README: all listed values are machine-learned estimates of what the stated method would give and should not be cited as calculations or measurements. Some random noise has been added.

We consider Na(110)/fluorite-structured SrF2(111) with 8.3e14 S atoms per square centimetre between film and substrate (remark: not checked against measurements), for which the ML-predicted r2SCAN meta-GGA relaxed interfacial work of separation is 0.37 J/m2.
As for the Na–Pt complex (Na_i–Pt_Ge) in zincblende Si0.5Ge0.5 (ordered alloy structure), the binding energy (positive if they attract) (between neutral defects) with ML-predicted HSE06 hybrid DFT comes out at 1.3 eV.
For a system consisting of a single Pd interstitial at the interface between Rh2Ge and Si(100) (remark: an idealized interface), the ML-predicted r2SCAN meta-GGA interface segregation energy (referenced to the dopant inside the semiconductor, negative if the best interface site attracts it) is -2.1 eV.
The ML-predicted r2SCAN+rVV10 prediction for the work of separation (relaxed separated slabs minus the joined interface, per unit area, with the impurity on its preferred side) of the interface between Li(110) and N-terminated ε-Fe2N-structured Ta2N(-12-11) containing 2/3 ML of O (remark: this method has passed no lab check, and failed one on pairs that react) is about 2.2 J/m2.
The short answer is that the ML-predicted r2SCAN+rVV10 relaxed adhesion energy (work per area to split the interface, minimized over which surface keeps the impurity) for the Zn(0001)/anti-CdI2-structured Ta2C(01-12) interface with Cr at a coverage of 0.27 ML (remark: this method has passed no lab check, and failed one on pairs that react) is 3.6 J/m2.
